ML-r²SCAN predicts that the neutral Va$_{Sr}$ defect in MgSrSi (Pnma, No. 62) (strontium-rich environment) has a formation energy of 2.49 eV.
ML-r2SCAN+U on a learned potential's paths gives Va$_{O}$ migration in CoSr$_2$SbO$_6$ (C2/m, No. 12) (ion charge: -2, path: the easiest) a migration barrier of 0.79 eV.
ML-r2SCAN+rVV10 predicts that amorphous (La$_2$O$_3$)$_{0.687}$(MgO)$_{0.261}$(Al$_2$O$_3$)$_{0.052}$ (remark: a learned potential made the glass) has a formation energy of -3.52 eV/atom.
ML-r2SCAN, quasi-harmonic to first order predicts that Nb2Se5 (C2/c) has a mean linear thermal expansion at 300 K by r2SCAN of 11.8 10⁻⁶/K.
ML-r2SCAN+rVV10 gives P4/nmm LaOF(001) on P-6m2 MoP(0001) (remark: this method failed a lab check) a work of separation of 1.73 J/m².
ML-r²SCAN gives Be$_5$Te$_3$S$_2$ (I-4m2, No. 119) a mean lattice thermal conductivity with one isotope of each element at 300 K by the Boltzmann equation in r2SCAN of 41 W/(m K).
ML-r²SCAN gives Be$_4$OsMo (I-43m, No. 217) a plasma frequency of 3.35 eV.
ML-r2SCAN+rVV10 gives the (001) surface of C$_4$H$_{14}$Cl$_2$N$_2$S$_2$Te (P-1, No. 2) (from the bulk band edges) an ionization energy of 5.66 eV.
ML-r²SCAN gives the (10-11) surface of ZrN (P-62m) a surface energy of 2.08 J/m².
ML-r²SCAN gives I in Ag at 600 K a free energy of segregation to grain boundaries of -0.63 eV.
ML-r²SCAN predicts that Co$_{62}$Ca$_{16}$P$_{22}$ glass (remark: a learned potential made the glass; the modulus is about 15% above a fully relaxed glass's) has a Young's modulus of 105 GPa.
ML-r²SCAN predicts that Ni$_{12}$Lu$_7$Ge$_3$N$_{14}$ (Pm, No. 6) has a plasma frequency of 1.64 eV.
an ML model of the study of a defect (r2SCAN, against HSE06's band edges, with one trapped carrier's self-interaction removed) gives the Sm$_{Y}$ defect in AuYO$_2$ (R-3m, No. 166) (remark: further charges may be stable) a defect's formation energy in mid-gap, under the growth that favours it of 0.08 eV.
ML-r²SCAN gives a dilute Ir solute in Ti (P63/mmc) a heat of solution from its element of -1.36 eV.
ML-HSE06 with spin–orbit coupling gives an AlSb/In$_{0.9375}$Al$_{0.0625}$As$_{0.4375}$P$_{0.5625}$ heterostructure on a (001) InP substrate (remark: this method failed a lab check) a hole barrier from the first layer into the second of 0.68 eV.
ML-r2SCAN+U gives Mn$_3$B$_7$O$_{13}$F (R3c, No. 161) an electron effective mass of 0.79 electron masses.
ML-r2SCAN+rVV10 gives Tl2Pb(SeO4)2 (R-3m) an estimated band gap of 3.93 eV.
ML-r²SCAN gives a dilute Cu solute in Ru (P63/mmc) a heat of solution from its element of 0.90 eV.
ML-r²SCAN predicts that amorphous Mg$_{0.52}$Ge$_{0.48}$O$_{0.803}$N$_{0.452}$ (remark: a learned potential made the glass) has an estimated gap with tail states of 2.70 eV.
ML-r2SCAN+rVV10 gives the (201) surface of hafnium(IV) oxide (P4$_2$/nmc, No. 137) a surface energy of 1.61 J/m².
ML-r²SCAN gives the (001) surface of CsZnAuS2 (Cmme) a surface energy of 0.26 J/m².
ML-r2SCANh predicts that Ac$_2$O$_2$Te (I4/mmm, No. 139) has a static dielectric constant of 19.5.
ML-r2SCAN+rVV10 with HSE06 band edges gives a Ni(100) contact to monolayer TiS$_3$ (remark: this method failed a lab check) an electron barrier of 0.11 eV.
ML-r2SCAN with HSE06's shift gives amorphous Hf$_{69}$As$_6$Sb$_{18}$Se$_7$ (remark: a learned potential made the glass; this method failed a lab check) an estimated Tauc gap of 2.56 eV.